{"compound": "amorphous SiO2/HfO2 with an oxide layer of 75% Zr and 25% Ag", "method": "ML-r²SCAN", "remark": "a learned potential made the glass; this method failed a lab check; the HfO2 is largely crystalline", "threshold-voltage change (ΔV_TH) [V]": -0.425}
{"compound": "amorphous SiO₂/HfO₂ with a mixed-oxide dipole layer (75% Pm, 25% Ta)", "method": "ML-r²SCAN", "remark": "a learned potential made the glass; this method failed a lab check; the HfO2 is largely crystalline", "threshold-voltage change (ΔV_TH) [V]": -0.401}
{"compound": "amorphous SiO₂/HfO₂ with a mixed-oxide dipole layer (50% Ag, 50% Pa)", "method": "ML-r²SCAN", "remark": "a learned potential made the glass; this method failed a lab check; the HfO2 is largely crystalline", "threshold-voltage change (ΔV_TH) [V]": -0.594}
{"compound": "amorphous SiO2/HfO2 with an oxide layer of 75% Yb and 25% Ti", "method": "ML-r²SCAN", "remark": "a learned potential made the glass; this method failed a lab check; the HfO2 is largely crystalline", "threshold-voltage change (ΔV_TH) [V]": -0.153}
{"compound": "amorphous SiO2/HfO2 with an oxide layer of 75% V and 25% W", "method": "ML-r²SCAN", "remark": "a learned potential made the glass; this method failed a lab check; the HfO2 is largely crystalline", "threshold-voltage change (ΔV_TH) [V]": -0.221}
{"compound": "amorphous SiO₂/HfO₂ with a mixed-oxide dipole layer (50% Eu, 50% Nb)", "method": "ML-r²SCAN", "remark": "a learned potential made the glass; this method failed a lab check; the HfO2 is largely crystalline", "threshold-voltage change (ΔV_TH) [V]": -0.236}
{"compound": "amorphous SiO₂/HfO₂ with a mixed-oxide dipole layer (50% Rb, 50% P)", "method": "ML-r²SCAN", "remark": "a learned potential made the glass; this method failed a lab check; the HfO2 is largely crystalline", "threshold-voltage change (ΔV_TH) [V]": -1.205}
{"compound": "amorphous SiO2/HfO2 with an oxide layer of 50% Ce and 50% Sc, at 10.9×10¹⁴ cations/cm²", "method": "ML-r²SCAN", "remark": "a learned potential made the glass; this method failed a lab check; the HfO2 is largely crystalline", "threshold-voltage change (ΔV_TH) [V]": -0.382}
{"compound": "amorphous SiO₂/HfO₂ with a mixed-oxide dipole layer (75% Nd, 25% Ta)", "method": "ML-r²SCAN", "remark": "a learned potential made the glass; this method failed a lab check; the HfO2 is largely crystalline", "threshold-voltage change (ΔV_TH) [V]": -0.426}
{"compound": "a-SiO₂/a-HfO₂ (Be oxide layer, 3.6×10¹⁴ cations cm⁻²)", "method": "ML-r²SCAN", "remark": "a learned potential made the glass; this method failed a lab check; the HfO2 is largely crystalline", "threshold-voltage change (ΔV_TH) [V]": 0.054}
{"compound": "amorphous SiO₂/HfO₂ with a mixed-oxide dipole layer (75% Ac, 25% V)", "method": "ML-r²SCAN", "remark": "a learned potential made the glass; this method failed a lab check; the HfO2 is largely crystalline", "threshold-voltage change (ΔV_TH) [V]": -0.511}
{"compound": "amorphous SiO₂/HfO₂ with a mixed-oxide dipole layer (75% Ga, 25% Tc)", "method": "ML-r²SCAN", "remark": "a learned potential made the glass; this method failed a lab check; the HfO2 is largely crystalline", "threshold-voltage change (ΔV_TH) [V]": 0.019}
{"compound": "amorphous SiO₂/HfO₂ with a mixed-oxide dipole layer (75% Mo, 25% Be)", "method": "ML-r²SCAN", "remark": "a learned potential made the glass; this method failed a lab check; the HfO2 is largely crystalline", "threshold-voltage change (ΔV_TH) [V]": -0.121}
{"compound": "amorphous SiO₂/HfO₂ with a mixed-oxide dipole layer (75% Zr, 25% Yb)", "method": "ML-r²SCAN", "remark": "a learned potential made the glass; this method failed a lab check; the HfO2 is largely crystalline", "threshold-voltage change (ΔV_TH) [V]": -0.101}
{"compound": "amorphous SiO₂/HfO₂ with a mixed-oxide dipole layer (50% Ho, 50% Zr)", "method": "ML-r²SCAN", "remark": "a learned potential made the glass; this method failed a lab check; the HfO2 is largely crystalline", "threshold-voltage change (ΔV_TH) [V]": -0.209}
{"compound": "amorphous SiO₂/HfO₂ with a mixed-oxide dipole layer (75% Be, 25% La)", "method": "ML-r²SCAN", "remark": "a learned potential made the glass; this method failed a lab check; the HfO2 is largely crystalline", "threshold-voltage change (ΔV_TH) [V]": -0.168}